- HfAl$_3$ deposited on BP(001): ML-r2SCAN with HSE06 band edges (remark: this method failed a lab check) Schottky barrier height for electrons 0.97 eV
- hexagonal C$_3$CrHf$_2$(10$\bar{1}$1) surface (P6$_3$/mmc): ML-DFT-r2SCAN work function 3.76 eV
- tetragonal BrCdF$_2$Tl (P4mm): ML-DFT-HSE06 estimated VBM–CBM gap 3.72 eV
- tetragonal Hf$_7$O$_{16}$Si (P$\bar{4}$m2), neutral Si vacancy ($\mathrm{V_{Si}}$), Si-rich chemical potentials: ML-DFT-r2SCAN formation enthalpy 12.59 eV
- amorphous Si58B35Ti7 oxynitride with 10% N: ML-r2SCAN with HSE06's shift (remark: a learned potential made the glass; this method failed a lab check) estimated Tauc optical gap 4.58 eV
- BaHf0.5Ge0.5O3/Ca0.5Pb0.5Sn0.5Ti0.5O3 on La0.5Y0.5ScO3(001): an ML model of a dielectric-dependent hybrid with spin–orbit coupling (remark: this method failed a lab check) conduction band offset E$_c$(Ca$_{0.5}$Pb$_{0.5}$Sn$_{0.5}$Ti$_{0.5}$O$_3$) − E$_c$(BaHf$_{0.5}$Ge$_{0.5}$O$_3$) -1.67 eV
- hexagonal lanthanum metal (P6$_3$/mmc), K at infinite dilution: ML-DFT-r2SCAN enthalpy of dissolution of the solute from its elemental form 0.73 eV
- K11Zn8InF28 (C2/m): ML-DFT-HSE06 estimated VBM–CBM gap 4.73 eV
- Ir(111) on SiC(10−10) (4H structure): ML-r2SCAN+rVV10 with HSE06 band edges Schottky barrier height for electrons 1.94 eV
- PtW gate electrode on a-HfO$_2$: ML-DFT-r2SCAN (remark: a learned potential made the glass; this method failed a lab check) gate electrode EWF 4.39 eV
- Hf$_4$CuSi$_4$ deposited on c-BN(001): ML-DFT-r2SCAN interfacial energy 3.02 J/m²
- tetragonal Au$_3$CuMg$_4$ (P4/mmm): ML-DFT-r2SCAN estimated VBM–CBM gap 0.00 eV
- TiZr gate electrode on a-HfO$_2$: ML-DFT-r2SCAN (remark: a learned potential made the glass) unrelaxed W$_{sep}$ 4.02 J/m²
- amorphous Hf89La11 oxynitride with 14% N: ML-r2SCAN+rVV10 (remark: a learned potential made the glass) Young's modulus of elasticity 143 GPa
- melt-quenched amorphous Ti$_{0.4}$Zn$_{0.37}$Hf$_{0.23}$O$_{1.63}$: ML-r2SCAN+rVV10 (remark: a learned potential made the glass) Young's modulus of elasticity 118 GPa
- tetragonal CuLa$_2$Mg$_2$ (P4/mmm): ML-DFT-r2SCAN intraband plasma frequency 3.71 eV
- tetragonal In$_3$Mg$_7$Ru$_2$Zn (P4/nmm): ML-DFT-r2SCAN formation enthalpy -0.13 eV/atom
- CoAl deposited on ZnO(0001): ML-DFT-r2SCAN interfacial energy -1.74 J/m²
- a-Cu$_{0.79}$B$_{0.06}$P$_{0.15}$: ML-DFT-r2SCAN (remark: a learned potential made the glass) density (d) 7.69 g/cm3
- melt-quenched amorphous TiTaO$_x$N$_y$ (Ti:Ta = 52:48, O:N = 70:30): ML-DFT-r2SCAN (remark: a learned potential made the glass) estimated bandgap energy with band tails included 2.25 eV
- Mg5O8 (R-3m): ML-r2SCAN+U electron band mass 1.75 m0
- hexagonal Au$_4$BaLa (P6$_3$mc): ML-DFT-r2SCAN K$_0$ 69 GPa
- tetragonal cobalt manganite (I4$_1$/amd): ML-r2SCAN+U (remark: without LO-TO splitting) top zone-centre optical mode 646 cm^-1
- triclinic O$_{48}$Pb$_{16}$SeTi$_3$Zr$_{12}$ (P1): ML-DFT-r2SCAN shear modulus 53 GPa